Properties predicted by machine learning for known or invented materials.

SrMgVF6 (space group Cccm), (011) surface | ML-r2SCAN+U | occupied surface-state level above the bulk VBM: 0.283 eV
tetragonal Rb4Ru2OCl10 (101) (space group I4/mmm, #139) | ML-r2SCAN+rVV10 | occupied surface-state level above the bulk VBM: 0.125 eV
trigonal BaSnIrO6 (0001) (space group P-31c, #163) | ML-r2SCAN | occupied surface-state level above the bulk VBM: 0.158 eV
V2Zr2O7F2 (space group P-1), (010) surface | ML-r2SCAN+U+rVV10 | occupied surface-state level above the bulk VBM: 0.316 eV
cryolite-type Na3GaF6 (10-1) | ML-r2SCAN | occupied surface-state level above the bulk VBM: 1.06 eV
Ba4Sr2Nb3Ga3O18 (space group C2/m), (111) surface | ML-r2SCAN | occupied surface-state level above the bulk VBM: 0.264 eV
triclinic LaSc3(BO3)4 (001) (space group P-1, #2) | ML-r2SCAN | occupied surface-state level above the bulk VBM: 0.420 eV
rhombohedral BaGeO3 (10-11) (space group R-3, #148) | ML-r2SCAN+U | occupied surface-state level above the bulk VBM: 0.195 eV
KSbO2 (space group C2/c), (010) surface | ML-r2SCAN | occupied surface-state level above the bulk VBM: 0.131 eV
monoclinic PbHf2O6 (10-1) (space group C2/m, #12) | ML-r2SCAN | occupied surface-state level above the bulk VBM: 0.277 eV
monoclinic Fe2ZrF8 (001) (space group C2/m, #12) | ML-r2SCAN+U | occupied surface-state level above the bulk VBM: 0.234 eV
orthorhombic Ag5MoO4 (110) (space group Pnnm, #58) | ML-r2SCAN | occupied surface-state level above the bulk VBM: 0.214 eV
tetragonal AcAsS4 (101) (space group I41/amd, #141) | ML-r2SCAN | occupied surface-state level above the bulk VBM: 0.183 eV
La3CuSnMo2S13 (space group P63), (10-10) surface | ML-r2SCAN | occupied surface-state level above the bulk VBM: 0.233 eV
monoclinic K2ZrO3 (111) (space group C2/m, #12) | ML-r2SCAN | occupied surface-state level above the bulk VBM: 0.225 eV
Rb3SmSb2P (space group C2), (11-2) surface | ML-r2SCAN | occupied surface-state level above the bulk VBM: 0.257 eV
triclinic Li8Mg2Zn2SiGeSe4 (11-2) (space group P-1, #2) | ML-r2SCAN | occupied surface-state level above the bulk VBM: 0.164 eV
orthorhombic Cu2(OH)3Cl (111) (space group Pnma, #62) | ML-r2SCAN+U | occupied surface-state level above the bulk VBM: 0.189 eV
monoclinic YGaO3 (001) (space group C2/c, #15) | ML-r2SCAN | occupied surface-state level above the bulk VBM: 0.320 eV
MnSn3GeO8 (space group P3m1), (10-12) surface | ML-r2SCAN | occupied surface-state level above the bulk VBM: 0.340 eV
tetragonal CdGa3SnN5 (102) (space group I-42m, #121) | ML-r2SCAN | occupied surface-state level above the bulk VBM: 0.163 eV
monoclinic Y2ZnO4 (311) (space group C2/m, #12) | ML-r2SCAN | occupied surface-state level above the bulk VBM: 0.151 eV
hexagonal K6Ag3AlSb4 (10-10) (space group P63/mmc, #194) | ML-r2SCAN+rVV10 | occupied surface-state level above the bulk VBM: 0.310 eV
monoclinic CaSiF5 (11-2) (space group C2/c, #15) | ML-r2SCAN+U | occupied surface-state level above the bulk VBM: 0.308 eV